formula & symmetry & system & method & ionization potential [eV] \\
\hline
monoclinic IrSbP (100) & P2$_{1}$/c & from the bulk band edges & ML-DFT-HSE06 & 5.24 \\
monoclinic Cs$_{2}$RbCo(CN)$_{6}$ (001) & P2$_{1}$/c & from the bulk band edges & ML-DFT-HSE06 & 7.93 \\